crystal  functional  remark  W_sep [J m-2]
Ta(110)–ZrSi(111) interface  ML-r2SCAN+rVV10  this method failed a lab check  3.96
Re(0001)–LiCl(001) interface  ML-r2SCAN+rVV10  this method failed a lab check  0.45
Cu3Au(111) on LaScO3(001) (orthorhombic perovskite structure)  ML-r2SCAN+rVV10  this method failed a lab check  1.13
Sb(0001)–tetragonal zirconia-type ZrO2(001) interface  ML-r2SCAN+rVV10  this method failed a lab check  0.34
Au(001) on BiOCl(001) (matlockite structure)  ML-r2SCAN+rVV10  this method failed a lab check  0.42
Na(110)–B-terminated NbB2(0001) interface  ML-r2SCAN+rVV10  this method failed a lab check  2.08
Cr(110) on Sn-ended Ti2SnC(0001) (211 MAX structure)  ML-r2SCAN+rVV10  this method failed a lab check  3.18
Zn(0001) on GeO2(110) (rutile structure)  ML-r2SCAN+rVV10  this method failed a lab check  0.81
Mo(110)–AlN(10−10) interface  ML-r2SCAN+rVV10  this method failed a lab check  2.98
Tl(0001) on MgSiN2(010) (β-NaFeO2 structure)  ML-r2SCAN+rVV10  this method failed a lab check  0.67
Sn(100) on CoSi2(111) (fluorite structure)  ML-r2SCAN+rVV10  this method failed a lab check  1.72
Tl(0001)–ZnO(11−20) interface  ML-r2SCAN+rVV10  this method failed a lab check  0.75
Zn(0001)–Ni2B(112) interface  ML-r2SCAN+rVV10  this method failed a lab check  2.77
Sr(001)–Ta2C(01−11) interface  ML-r2SCAN+rVV10  this method failed a lab check  1.57
In(101)–TiN(001) interface  ML-r2SCAN+rVV10  this method failed a lab check  1.04
AgMg(110)–W-terminated W2B(001) interface  ML-r2SCAN+rVV10  this method failed a lab check  3.08
Fe(110)–AlN(11−20) interface  ML-r2SCAN+rVV10  this method failed a lab check  2.48
Ti(0001) on ZrO2(110) (polar orthorhombic hafnia structure)  ML-r2SCAN+rVV10  this method failed a lab check  2.79
W(110) on YVO4(110) (zircon structure)  ML-r2SCAN+rVV10  this method failed a lab check  1.66
Zr(0001) on HfC(001) (rock salt structure)  ML-r2SCAN+rVV10  this method failed a lab check  3.21
Bi(0001)–Ta-terminated Ta2AlC(0001) interface  ML-r2SCAN+rVV10  this method failed a lab check  1.87
Ir(111)–WSi2(001) interface  ML-r2SCAN+rVV10  this method failed a lab check  4.97
Al(111) on Pt2Si(101) (ThH2 structure)  ML-r2SCAN+rVV10  this method failed a lab check  2.74
In(101)–TiO2-terminated SrTiO3(001) interface  ML-r2SCAN+rVV10  this method failed a lab check  0.69
Sn(100)–LaScO3(100) interface  ML-r2SCAN+rVV10  this method failed a lab check  0.84
Au(001)–B-terminated AlB2(10−14) interface  ML-r2SCAN+rVV10  this method failed a lab check  2.62
Pd(111)–rutile-type GeO2(100) interface  ML-r2SCAN+rVV10  this method failed a lab check  0.70
Hf(0001)–TiSi-terminated Ti5Si3(0001) interface  ML-r2SCAN+rVV10  this method failed a lab check  3.86
Al(111) on C(0001) (graphite structure)  ML-r2SCAN+rVV10  this method failed a lab check  0.35
In(101) on MgF2(101) (rutile structure)  ML-r2SCAN+rVV10  this method failed a lab check  0.32
Re(0001) on KCl(001) (rock salt structure)  ML-r2SCAN+rVV10  this method failed a lab check  0.43
Al(111)–NbSi2(0001) interface  ML-r2SCAN+rVV10  this method failed a lab check  3.01